formula, space group, theory, ε_ionic
La2(SeO3)3, P21/c, ML-r2SCAN, 8.2
Y3AsS6, Cmc21, ML-r²SCAN and r²SCAN+rVV10, 7.8
CrNbO4, Imma, ML-r²SCAN+U and HSE06, 20.1
HfSb2S6, Fdd2, ML-r²SCAN and r²SCAN+rVV10, 16.1
SrAl2S4, Cccm, ML-r2SCAN, 3.86
Sr3NiMn2O8, R-3, ML-r²SCAN+U and HSE06, 13.5
Sr24Ta3NbO32, P222, ML-PBEsol+U, 14.5
GaAl2As3, Cc, ML-r²SCAN and r²SCAN+rVV10, 1.87
Mg3TiSe5, C2/c, ML-r²SCAN+rVV10 and PBEsol+U, 26.6
Mg2TeS, Pnma, ML-r2SCAN, 3.44
CuGe3O8, P2/m, ML-PBEsol+U, 10.7
KNa3O2, P-1, ML-r2SCAN, 6.0
Ba3SbRuIrO9, P63mc, ML-r²SCAN and HSE06, 13.5
Rb2BeF4, Pnma, ML-r2SCAN, 4.27
LiSnAs, F-43m, ML-r2SCAN, 6.9
K2Mg3ZnCl10, P63mc, ML-r²SCAN and r²SCAN+rVV10, 3.79
TlDySe2, R-3m, ML-r²SCAN and PBEsol+U, 13.8
Bi2(SeO3)3, P21/c, ML-r2SCAN, 15.6
Rb2InHCl6, Cm, ML-r²SCAN and r²SCAN+rVV10, 3.65
Mg4SrTe5, P3m1, ML-r²SCAN and r²SCAN+rVV10, 2.90
Na4TeO2N2, P-1, ML-r2SCAN, 4.01
LiSm2CuS4, Cmcm, ML-r2SCAN, 8.6
CaMgVF6, P3m1, ML-r²SCAN and r²SCAN+rVV10, 3.49
B2Ge2O5(OH)4, P1, ML-r²SCAN and r²SCAN+rVV10, 2.75